Surrogate-model predictions

ScF3(100) [Pm-3m] covered by NbIr(110) [P4/mmm]; ML-r2SCAN+rVV10 (remark: this method failed a lab check: work of separation); separation work 0.89 J m-2
Ru(0001) [P63/mmc] covered by HoS(100) [Fm-3m]; ML-r2SCAN+rVV10; separation work 2.51 J m-2
RuAl(100) [Pm-3m] covered by VN(100) [Fm-3m]; ML-r2SCAN+rVV10; separation work 5.37 J m-2
Pm-3m BaSnO3(100) on R-3m KLuS2(10-14); ML-r2SCAN+rVV10; separation work 1.99 J m-2